Estimated by a model fitted to DFT

Task: estimate the ML-r2SCAN+rVV10 result for Pm-3m NdZn(110) on Ia-3 Dy2O3(110) (remark: this method failed a lab check: work of separation).
Answer: interfacial work of separation 1.82 J m⁻²